formula; symmetry; method; bulk modulus [GPa]
SrIn2Se2S2; No. 139; ML-r²SCAN+rVV10; 49